Machine-learning estimates, not calculations

{"compound": "Fm-3m LaP(100) on P63/mmc YCuO2(11-22)", "method": "ML-predicted r2SCAN+rVV10", "work of separation W_sep [J m⁻²]": 1.63}